Within ML-HSE06, Mg1 O6 Pd1 Te1 (P-31c) is found to have a predicted VBM–CBM gap of 3.51 eV. Ca1 Eu2 O6 Os1 (P2_1/c) was studied in ML-HSE06, where its predicted VBM–CBM gap equals 0.77 eV. Within ML-HSE06, Am2 Cs2 K1 O14 Si4 (I4/mmm) is found to have a predicted VBM–CBM gap of 0.54 eV. Within ML-HSE06, Co1 Ge1 Ti1 (Pnma) is found to have a predicted VBM–CBM gap of 0.00 eV. Within ML-HSE06, Bi2 O4 Pd1 (P4/ncc) is found to have a predicted VBM–CBM gap of 1.42 eV. B1 F1 Mg2 O3 (Cmc2_1) was studied in ML-HSE06, where its predicted VBM–CBM gap equals 6.38 eV. Nb2 O11 Sc4 Y2 (Aea2) was studied in ML-HSE06, where its predicted VBM–CBM gap equals 1.79 eV. Within ML-HSE06, La1 Sr1 Te4 (C2/m) is found to have a predicted VBM–CBM gap of 0.00 eV. Ge3 S2 Se4 Zn3 (P-3m1) was studied in ML-HSE06+D3, where its predicted VBM–CBM gap equals 1.26 eV. ZnBe(SO4)2 (P-4) was studied in ML-HSE06, where its predicted VBM–CBM gap equals 7.41 eV. Ba4Ca2VH14 (P1) was studied in ML-HSE06, where its predicted VBM–CBM gap equals 2.46 eV. Au2 Te3 Y1 (C2/m) was studied in ML-HSE06, where its predicted VBM–CBM gap equals 0.00 eV. Within ML-HSE06, Nb2 O14 P2 S1 Se1 (P1) is found to have a predicted VBM–CBM gap of 3.72 eV. Br3 Ca1 Cl2 Li1 (Ima2) was studied in ML-HSEsol, where its predicted VBM–CBM gap equals 2.68 eV. LiFe(O2)2 (P42/n) was studied in ML-HSE06, where its predicted VBM–CBM gap equals 2.93 eV. Within ML-QSGW, B1 H1 N1 (P2_1/c) is found to have a predicted VBM–CBM gap of 7.70 eV. Sb4 Sm3 Zn3 (I-43d) was studied in ML-HSE06 (remark: 4f levels left out), where its predicted VBM–CBM gap equals 0.00 eV. Li10LaAlO8 (P2/m) was studied in ML-HSE06, where its predicted VBM–CBM gap equals 5.75 eV. Within an ML model of an optimally tuned hybrid with spin-orbit coupling, Cu2 Ga2 Se8 Zr3 (C2/m) is found to have a predicted VBM–CBM gap of 0.87 eV. Within ML-HSE06, As4 Ge2 Hf3 (Pnma) is found to have a predicted VBM–CBM gap of 0.00 eV. F9 Hg2 K1 Rb3 (P-3m1) was studied in ML-HSE06, where its predicted VBM–CBM gap equals 0.00 eV. H10C5IClO2 (C2) was studied in ML-HSE06, where its predicted VBM–CBM gap equals 4.84 eV. Within ML-PBE0, Ac1 La1 O6 W1 (P2/m) is found to have a predicted VBM–CBM gap of 5.41 eV. PbHfGe2O7 (C2) was studied in ML-HSE06, where its predicted VBM–CBM gap equals 4.85 eV. Within ML-HSE06, At9 Li2 Mn3 Rb1 (R-3m) is found to have a predicted VBM–CBM gap of 2.96 eV. Within ML-HSE06, Co1 F5 Ru1 (C2/c) is found to have a predicted VBM–CBM gap of 2.42 eV. Within ML-G0W0 with spin-orbit coupling, Cl2 F1 O1 S1 (Pnma) is found to have a predicted VBM–CBM gap of 5.74 eV. GdSn2TaSb8O28 (Pc) was studied in ML-HSE06, where its predicted VBM–CBM gap equals 3.19 eV. Within ML-HSE06, La9 Li1 N5 Na1 Se9 Sn2 (P-1) is found to have a predicted VBM–CBM gap of 1.68 eV. Within ML-HSE06, Ba2 K2 Np1 O6 (C2/m) is found to have a predicted VBM–CBM gap of 4.18 eV. Ca2 O6 Rh1 V1 (P2_1) was studied in ML-HSE06, where its predicted VBM–CBM gap equals 1.73 eV. Within ML-HSE06, Ag2 As2 Cd1 Yb1 (P-4m2) is found to have a predicted VBM–CBM gap of 0.00 eV.